- F-43m BAs(110) on Pm-3m ScPd3(111): ML-r2SCAN+rVV10 (remark: this method failed a lab check) work of separation 2.6 J/m²
- SiO2(100) (P4_12_12)/MoP2(010) (Cmc2_1) stack: ML-r2SCAN+rVV10 (remark: this method failed a lab check) work of separation 1.8 J/m²
- Na(100) (Im-3m)/BaMoO4(001) (I4_1/a) stack: ML-r2SCAN+rVV10 (remark: this method failed a lab check) work of separation 0.5 J/m²
- LaCu2(10-10) (P6/mmm)/SrS(100) (Fm-3m) stack: ML-r2SCAN+rVV10 (remark: this method failed a lab check) work of separation 1.0 J/m²
- Pm-3m Mg3NF3(100) on Fm-3m LiI(100): ML-r2SCAN+rVV10 (remark: this method failed a lab check) work of separation 0.5 J/m²
- Ti5Si4(001) (P4_12_12)/InAs(100) (F-43m) stack: ML-r2SCAN+rVV10 (remark: this method failed a lab check) work of separation 2.5 J/m²
- VB(111) (Cmcm)/W5Si3(110) (I4/mcm) stack: ML-r2SCAN+rVV10 (remark: this method failed a lab check) work of separation 5.0 J/m²
- Bi2Te2Se(0001) (R-3m)/CdTe(110) (F-43m) stack: ML-r2SCAN+rVV10 (remark: this method failed a lab check) work of separation 0.2 J/m²
- BaF2(111) (Fm-3m)/Ru(10-10) (P6_3/mmc) stack: ML-r2SCAN+rVV10 (remark: this method failed a lab check) work of separation 0.9 J/m²
- NbC(100) (Fm-3m)/MgCO3(10-14) (R-3c) stack: ML-r2SCAN+rVV10 (remark: this method failed a lab check) work of separation 0.6 J/m²
- Ba2ZrS4(001) (I4/mmm)/AgAlS2(110) (I-42d) stack: ML-r2SCAN+rVV10 (remark: this method failed a lab check) work of separation 0.7 J/m²
- CsF(100) (Fm-3m)/HoAs(100) (Fm-3m) stack: ML-r2SCAN+rVV10 (remark: this method failed a lab check) work of separation 0.6 J/m²
- P-6m2 TaN(10-10) on R-3m MgAl2Se4(0001): ML-r2SCAN+rVV10 (remark: this method failed a lab check) work of separation 0.3 J/m²
- MgCu2(111) (Fd-3m)/RbCaF3(100) (Pm-3m) stack: ML-r2SCAN+rVV10 (remark: this method failed a lab check) work of separation 0.8 J/m²
- BeSe(100) (F-43m)/TiN(100) (Fm-3m) stack: ML-r2SCAN+rVV10 (remark: this method failed a lab check) work of separation 1.4 J/m²
- NaLuS2(10-14) (R-3m)/InGaP2(001) (P-4m2) [zincblende (100)] stack: ML-r2SCAN+rVV10 (remark: this method failed a lab check) work of separation 0.9 J/m²